NaHgVO₄ (space group P4̄2₁m) by ML-r2SCAN+rVV10 shifted to the HSE06 gap → n(0) 1.97
palladium(II) nitrate (Pd(NO₃)₂) (space group P2₁/c) by ML-r2SCAN+rVV10 shifted to the HSE06 gap → n(0) 1.92
LuMgTi₂S₄O₁₂ (space group P1̄) by ML-r2SCAN+U shifted to the HSE06 gap → n(0) 1.92
Cs₅K₅SbI₈Cl₅ (space group P2) by ML-r2SCAN+rVV10 shifted to the HSE06 gap → n(0) 1.78
K₂Ag₂SnSe₄ (space group Fmm2) by ML-r2SCAN+rVV10 shifted to the HSE06 gap → n(0) 2.48
CsNaCdCl₄ (space group P2₁/m) by ML-r2SCAN+rVV10 shifted to the HSE06 gap → n(0) 1.66
Sr₃Sn₉PoSe₃O₁₂ (space group Pm) by ML-r2SCAN+rVV10 shifted to the HSE06 gap → n(0) 2.61
Tl2Zn2PoO6 (space group C2/m) by ML-r2SCAN+U shifted to the HSE06 gap → n(0) 2.41
CsBi3O4Br2 (space group Amm2) by ML-r2SCAN shifted to the HSE06 gap + SOC → n(0) 2.19
Ba₃Al₂P₄ (space group C2/c) by ML-r2SCAN shifted to the HSE06 gap → n(0) 2.78
Be₂GeO₄ (space group P2₁2₁2) by ML-r2SCAN shifted to the HSE06 gap → n(0) 1.73
RbGa3W2O8(OH)6 (space group R-3m) by ML-r2SCAN shifted to the HSE06 gap → n(0) 1.76
NaCaPaO₄ (space group I4mm) by ML-r2SCAN shifted to the HSE06 gap → n(0) 1.82
Tb₃NdIr₄O₁₂ (space group Pnma) by ML-r2SCAN shifted to the HSE06 gap → n(0) 2.56
RaICl (space group P4/nmm) by ML-r2SCAN+rVV10 shifted to the HSE06 gap → n(0) 1.89
CrC₃N₃H₆Zn₆ (space group R3̄) by ML-r2SCAN+rVV10 shifted to the HSE06 gap → n(0) 2.22
Ca₃SnSe₄ (space group Cmmm) by ML-r2SCAN+rVV10 shifted to the HSE06 gap → n(0) 2.61
LaAu₅S₄ (space group P1̄) by ML-r2SCAN shifted to the HSE06 gap → n(0) 2.92
SbAsO₂F₆ (space group P2/c) by ML-r2SCAN+rVV10 shifted to the HSE06 gap → n(0) 1.502
Y₃In₅O₁₂ (space group I4̄3m) by ML-r2SCAN shifted to the HSE06 gap → n(0) 1.98
Sr₇Ta₂O₁₂ (space group R32) by ML-r2SCAN shifted to the HSE06 gap → n(0) 1.87
strontium imide (SrNH) (space group I4mm) by ML-r2SCAN shifted to the HSE06 gap → n(0) 2.01
AgBGeSe₄ (space group I4̄) by ML-r2SCAN+rVV10 shifted to the HSE06 gap → n(0) 2.78
ScO(NO₃) (space group Pcca) by ML-r2SCAN+rVV10 shifted to the HSE06 gap → n(0) 1.84